Estimates for ideal, clean interfaces

Formula  Theory  Remark  Work of separation [J/m²]
In(101) in contact with rutile-type GeO$_2$(100)  ML-r²SCAN+rVV10  this method failed a lab check: a work of adhesion's change between two substrates  0.52
Ta$_2$Si(112)/LiTl(110)  ML-r²SCAN+rVV10  -  2.16
Zr$_3$Al$_3$C$_5$(0001)/Re(10$\bar{1}$1)  ML-r²SCAN+rVV10  -  3.61
TiIr$_3$(111)/CrB(021)  ML-r²SCAN+rVV10  -  5.74
P4/mmm TiAl(110) on P-3m1 Ta2C(10-10)  ML-r²SCAN+rVV10  -  5.14
Fm-3m KCl(110) on F-43m ZnSe(110)  ML-r²SCAN+rVV10  -  0.31
NbB(010)/TaB(111)  ML-r²SCAN+rVV10  -  5.45
PtGe(011)/KBrO$_3$(11$\bar{2}$0)  ML-r²SCAN+rVV10  this method failed a lab check: work of separation  1.07
TaNi$_2$(112)/A15 W(100)  ML-r²SCAN+rVV10  -  5.46
ZrGe(001)/Fe(100)  ML-r²SCAN+rVV10  -  2.94
FeAl$_6$(111)/Zn(0001)  ML-r²SCAN+rVV10  -  1.53
Nb$_3$Te(110)/HfMo$_2$(110)  ML-r²SCAN+rVV10  -  6.37
P213 PtAl(100) on I-4 Cu2ZnSnS4(100)  ML-r²SCAN+rVV10  this method failed a lab check: work of separation  1.38
WP$_2$(010)/CdP$_2$(100)  ML-r²SCAN+rVV10  this method failed a lab check: work of separation  1.04
P4/mmm TiAl(001) on P6/mmm YSi2(10-11)  ML-r²SCAN+rVV10  -  3.4
FeRh(110)/Ta$_5$Si$_3$(110)  ML-r²SCAN+rVV10  -  4.15
Cmcm YGe(111) on Pm-3m ZrRh3(111)  ML-r²SCAN+rVV10  -  3.2
Ru$_2$B$_3$(10$\bar{1}$1)/Tl(10$\bar{1}$0)  ML-r²SCAN+rVV10  -  1.75
Nb$_4$O$_5$(100)/Os(0001)  ML-r²SCAN+rVV10  -  4.28
MnSb(10$\bar{1}$0)/CaMg$_2$Sb$_2$(0001)  ML-r²SCAN+rVV10  this method failed a lab check: work of separation  0.59
Re(0001)/BaO(100)  ML-r²SCAN+rVV10  this method failed a lab check: work of separation  1.08
Pmn21 Cu2ZnSiS4(010) on P21/m V2O5(001)  ML-r²SCAN+rVV10  -  0.54
PdP$_2$O$_6$(010)/SrS(100)  ML-r²SCAN+rVV10  -  0.73
Rh(111) on Na2O(110) (antifluorite structure)  ML-r²SCAN+rVV10  this method failed a lab check: a work of adhesion's change between two substrates  1.42
Sc(0001) in contact with TaC(001)  ML-r²SCAN+rVV10  this method has passed no lab check, and failed one on pairs that react  3.14
ThRh$_3$(110)/CuCrO$_2$(11$\bar{2}$0)  ML-r²SCAN+rVV10  this method failed a lab check: work of separation  2.49
CaCO$_3$(10$\bar{1}$1)/CdP$_2$(110)  ML-r²SCAN+rVV10  -  0.77
Tl(0001) in contact with Al-terminated LiAlO$_2$(101)  ML-r²SCAN+rVV10  this method failed a lab check: a work of adhesion's change between two substrates  0.67
NdOBr(001)/PbSe(100)  ML-r²SCAN+rVV10  -  0.25
La(001) in contact with KCl(110)  ML-r²SCAN+rVV10  this method failed a lab check: a work of adhesion's change between two substrates  0.59
Pt(111)/cubic LaAlO$_3$(110)  ML-r²SCAN+rVV10  this method failed a lab check: work of separation  1.49
R-3m RbLaSe2(11-20) on I4/mmm KrF2(101)  ML-r²SCAN+rVV10  -  2.12